Values estimated by a neural network for known or invented materials (not simulated directly):

* Sr5In9 in No. 166: ML-GGA-PBEsol resistivity at 300 K 44.9 μΩ cm
* La7Ir2Pt6Au in No. 227, pair of Pt_La and La_Pt antisite defects, charge: 0: ML-r2SCAN meta-GGA energy to exchange two nearby atoms 3.44 eV
* Mo in Pm-3n, dilute Nb solute: ML-r2SCAN meta-GGA heat of solution from its element -0.07 eV
* AgIn5Ni4 in No. 123: ML-r2SCAN meta-GGA formation energy -0.08 eV per atom
* GaAu3Se5 in No. 1: ML-HSE06 hybrid DFT estimated band gap 0.52 eV
* monolayer antimonene on Cu(100): ML-r2SCAN+rVV10 unrelaxed work of separation 1.25 J/m²
* Lu2Ge2O7 in P41212, F on O's site: ML-r2SCAN with HSE06 band edges (remark: further charges may be stable) transition level above valence band (+1/0) 4.26 eV
* CaMn(BO3)2 in P-1: ML-r2SCAN+U bulk modulus 140 GPa
* ClRu2H6 in Pnma: ML-HSE06 hybrid DFT formation energy -0.08 eV per atom
* CdP2O6 in No. 15: ML-r2SCAN meta-GGA estimated band gap 5.07 eV
* BeGa2S4 in No. 121: ML-r2SCAN meta-GGA mean lattice thermal conductivity with one isotope of each element at 300 K by the Boltzmann equation in r2SCAN 23.0 W/(m K)
* 1L-PtTe2/In(101): ML-r2SCAN+rVV10 unrelaxed work of separation 0.57 J/m²